Values estimated by a neural network for possibly hypothetical materials

ML-r²SCAN+rVV10 run on Ru5Si3(100) (Pbam) on top of LaCu2(10-11) (P6/mmm) (remark: this method failed a lab check) finished: work of separation = 3.6 J/m²
ML-r2SCAN meta-GGA run on Mg5V6Rh2O16 in P312, Mg and V on each other's sites, charge: 0 finished: energy to exchange two nearby atoms = 0.1 eV
ML-HSE06+SOC run on In0.4375Al0.5625As0.75Sb0.25/In0.1875Ga0.8125As heterojunction, (001) orientation, at the in-plane lattice constant of InP (remark: this method failed a lab check) finished: electron barrier from the first layer into the second = -0.6 eV
ML-r²SCAN+rVV10 run on Ba3Mn3Cu5Te9S4 in Fdd2 finished: bulk modulus = 40 GPa
ML-r2SCAN meta-GGA run on C11H15NO in P-1, #2 finished: hole mass = 10 m_e
ML-r²SCAN+rVV10 run on K4PbO4 in P21/c, (100) surface, from the bulk band edges finished: ionization energy = 3.7 eV
ML-HSE06+SOC run on Al0.0625Ga0.9375Sb/AlSb on CdSe0.6875Te0.3125(001) (remark: this method failed a lab check) finished: electron barrier from the first layer into the second = 0.5 eV
ML-r2SCAN meta-GGA run on Ir2 Ru9 Si5 Sm1 in I-4, #82 finished: phonon-limited resistivity at 300 K = 122 μΩ cm
ML-r²SCAN+rVV10 with HSE06 band edges run on PtGe(101) (Pnma) on top of Na2O(110) (Fm-3m) (remark: this method failed a lab check) finished: electron barrier = 0.8 eV
ML-r2SCAN meta-GGA run on Ti3Au2In3 in P-62m, (11-21) surface finished: work function = 4.3 eV
ML-r²SCAN with HSE06's shift run on glassy Ge-Bi-O-N (cation ratio Ge:Bi = 88:12, N/(N+O) = 0.37) (remark: a learned potential made the glass; this method failed a lab check) finished: estimated Tauc gap = 3.4 eV
ML-r²SCAN with HSE06 band edges run on PtTe/InAlAs2(110) stack (remark: this method failed a lab check) finished: electron barrier = 0.7 eV
ML-r²SCAN+rVV10 run on F4 H22 N20 O6 Te2 in P-1, #2 finished: electron effective mass = 10 electron masses
ML-r²SCAN+rVV10 run on glassy Hf–Te–S (35 at.% Hf, 52 at.% Te and 13 at.% S) (remark: a learned potential made the glass) finished: Young's modulus = 39 GPa
ML-r²SCAN with HSE06's shift run on glassy AlNbLaOx (Al:Nb:La = 63:23:14) (remark: a learned potential made the glass; this method failed a lab check) finished: estimated Tauc gap = 4.6 eV
ML-r2SCAN meta-GGA run on ScB2/β-Ga2O3(-201) stack finished: interface energy = -2.8 J/m²
ML-HSE06+SOC run on Si0.4375Ge0.53125Sn0.03125/GaP0.6875Sb0.3125 heterojunction, (001) orientation, at the in-plane lattice constant of Si0.5Ge0.5 (remark: this method failed a lab check) finished: hole barrier from the first layer into the second = 0.0 eV
ML-HSE06+SOC run on In0.1875Al0.625Ga0.1875N/Al0.875Ga0.125N on ZnO(0001) (remark: this method failed a lab check) finished: electron barrier from the first layer into the second = 0.9 eV
ML-HSE06 hybrid DFT run on glassy Ge–As–Se (9 at.% Ge, 56 at.% As and 35 at.% Se) (remark: a learned potential made the glass) finished: estimated gap without tail states = 1.9 eV
ML-r²SCAN with HSE06 band edges run on HfOs/Si(111) stack, with segregated N (remark: this method failed a lab check) finished: electron barrier = 0.4 eV
an ML model of the study of adsorption in HSE06 (starting from r²SCAN's structures) run on (10-10) Ge4 K4 Pt1 Sn5 surface in P3_1, #144 finished: adsorption energy of O by HSE06 = 0.1 eV
ML-r²SCAN with HSE06's shift run on glassy Si-Ba-O-N (cation ratio Si:Ba = 73:27, N/(N+O) = 0.56) (remark: a learned potential made the glass; this method failed a lab check) finished: estimated Tauc gap = 4.4 eV
ML-r²SCAN with HSE06 band edges run on RhSn/Cd2SeTe(110) stack (remark: this method failed a lab check) finished: electron barrier = 0.0 eV
ML-r²SCAN+rVV10 run on NiAl(110)/KTaO3(110) interface (remark: this method failed a lab check) finished: work of separation = 0.9 J/m²